Read every value below as a machine-learned estimate of what the stated method would give, not as a calculation or measurement. Some random noise has been added.

Checked the estimated r2SCAN dopant segregation energy (positive if the dopant prefers the semiconductor interior to every interface site) for copper at an interstitial site at the buried interface of a-TiO2-covered Si(001) (remark: an idealized interface; a learned potential made the glass) and got 0.50 eV.
Next is the a-Zr0.9Al0.1O1.95/Si(001) interface with the lithium interstitial (remark: an idealized interface; a learned potential made the glass), where estimated r2SCAN puts the segregation energy (best interface site versus semiconductor bulk, negative values favour pile-up) at about -1.6 eV.
The estimated r2SCAN prediction for the segregation energy (best interface site versus semiconductor bulk, negative values favour pile-up) of arsenic at a site normally held by Si at the interface that SiGe(001) forms with Au (fcc) (remark: an idealized interface) is -0.90 eV.
The predicted segregation energy (dopant energy at the best interface site minus that inside the semiconductor) for an extra titanium atom between lattice sites at the boundary between Ge(111) and a film of Ag (remark: an idealized interface), using estimated r2SCAN, is about -1.36 eV.
The segregation energy for the H_i defect at the interface of Ge(111) with an overlayer of NiSi2 (remark: an idealized interface), according to estimated r2SCAN, is -0.84 eV.
We report the estimated r2SCAN interfacial segregation energy (energy at the preferred interface site, taking the semiconductor interior as zero) for one tungsten atom in an interstitial position located at the Si(111)/Nb3Ir boundary (remark: an idealized interface) as about -1.9 eV.
For substitutional nitrogen on the Si site at the interface of Rh on Si(001) (remark: an idealized interface), we find the estimated r2SCAN bulk-to-interface segregation energy to be about -2.50 eV.
Checked the estimated r2SCAN interfacial dopant segregation energy for one oxygen atom in an interstitial position in the interfacial region of a-Al2O3/Si(001) (remark: an idealized interface; a learned potential made the glass) and got -0.29 eV.
System: an extra hydrogen atom between lattice sites at the boundary between Ge(110) and a film of PtSi (remark: an idealized interface); functional: estimated r2SCAN; bulk-to-interface segregation energy: -0.83 eV.
In the case of the Mg_Si substitutional defect at the buried interface of Co-covered Si(001) (remark: an idealized interface), the best-site segregation energy from estimated r2SCAN is -3.4 eV.
Estimated r2SCAN segregation energy (negative when the best interface site is more stable than a site inside the semiconductor) for zirconium at an interstitial site at the interface that Si(111) forms with Ga (remark: an idealized interface): -3.00 eV.
Evaluating the bulk-to-interface transfer energy (dopant energy at the best interface site minus that in the semiconductor) for a single fluorine interstitial in the interfacial region of WC/Si(001) (remark: an idealized interface) with estimated r2SCAN gives -0.9 eV.
The interface segregation energy (lowest-energy interface site minus semiconductor bulk site) obtained with estimated r2SCAN for an interstitial zirconium atom sitting between the Zn film and the Si(111) surface (remark: an idealized interface) is about -2.1 eV.
If you need the segregation energy (negative when the best interface site is more stable than a site inside the semiconductor) for one silver atom in an interstitial position placed at the NiB-on-Si(001) interface (remark: an idealized interface), estimated r2SCAN gives about -2.3 eV.
The estimated r2SCAN interface segregation energy (lowest-energy interface site minus semiconductor bulk site) for substitutional arsenic located at the Si(111)/Hf3Si2 boundary (remark: an idealized interface) is about -0.9 eV.
